crystal; space group; system; theory; remark; result
GeBSe2; P21/c; hydrogen interstitial defect; an ML model of the study of a defect (r²SCAN, against HSE06's band edges); further charges may be stable; formation energy of the defect with the Fermi level at mid-gap, under growth conditions that favour it 1.15 eV
RbSb2; C2/m; substitutional iron on the antimony site, in the growth that favours it most; ML-r²SCAN+rVV10 with HSE06 band edges; further charges may be stable; formation energy (E_F = E_g/2) 1.84 eV
TeSe; P1; substitutional fluorine on the selenium site, in the growth that favours it most; ML-r²SCAN+rVV10 with HSE06 band edges; further charges may be stable; formation energy (E_F = E_g/2) 1.11 eV
carbon dioxide; Pa-3; substitutional nitrogen on the oxygen site; an ML model of the study of a defect (r²SCAN+rVV10, against HSE06's band edges); further charges may be stable; formation energy of the defect with the Fermi level at mid-gap, under growth conditions that favour it 3.97 eV
Al12In3GaAs4P12; P-1; Si on Al's site, in the growth that favours it most; ML-r²SCAN+rVV10 with HSE06 band edges; further charges may be stable; formation energy (E_F = E_g/2) 0.23 eV
Y7InV8O32; I-4; hydrogen interstitial defect, in the growth that favours it most; ML-r²SCAN with HSE06 band edges; further charges may be stable; formation energy (E_F = E_g/2) 0.03 eV
TiSi2O6; C2/c; Ta on Ti's site; an ML model of the study of a defect (r²SCAN, against HSE06's band edges, with one trapped carrier's self-interaction removed); further charges may be stable; formation energy of the defect with the Fermi level at mid-gap, under growth conditions that favour it -0.95 eV
molybdenum ditelluride; P-6m2; substitutional phosphorus on the tellurium site, in the growth that favours it most; ML-r²SCAN+rVV10 with HSE06 band edges; further charges may be stable; formation energy (E_F = E_g/2) 0.76 eV